Values estimated by a neural network

ML-r²SCAN run on Y(HZrO2)3 (space group R3m) finished: bulk modulus = 172 GPa
ML-HSE06 run on Li6Si3Te2Se3S4(0 1 0) (space group Pca2_1), from the bulk band edges finished: ionization potential = 6.00 eV
ML-HSE06 run on ZnAl4As4Se (space group R3m), Al on the Zn site (remark: further charges may be stable) finished: transition level above valence band (+1/0) = 2.23 eV
an ML model of a learned potential run on melt-quenched amorphous Se0.66As0.23Si0.11 finished: density = 3.81 g/cm³
ML-r²SCAN run on La5Cu3Pd3 (space group R3m) finished: plasma frequency = 2.24 eV
ML-HSE06 run on scandium platinum antimonide (ScPtSb) (space group F-43m), substitutional Sn impurity at the Sb site (remark: further charges may be stable) finished: transition level above valence band (0/-1) = 0.02 eV
ML-r²SCAN run on Ba2IrGa intermetallic (space group P2_1/m), (0 0 1) slab finished: work function = 2.04 eV
ML-r2SCAN+rVV10 run on InSe (0001) [P6_3/mmc] on Na2S (111) [Fm-3m] (remark: this method failed a lab check) finished: work of separation = 0.22 J/m²
ML-r2SCAN with HSE06 band edges run on InWN3 (space group C2/c), Mg on In's site, in the growth that favours it most (remark: further charges may be stable) finished: formation energy with Fermi level in mid gap = 1.43 eV
ML-r²SCAN run on Na impurity in Ti at T = 600 K finished: free energy of segregation to grain boundaries = -0.27 eV
ML-r²SCAN run on cesium cerium zinc sulfide (Cs3Ce2ZnS6) (space group C2/m) finished: formation energy = -1.78 eV/atom
ML-r²SCAN run on thallium indium gallium telluride (Tl2In2Ga2Te9) (space group P-4), (1 1 0) slab finished: ionization potential = 5.14 eV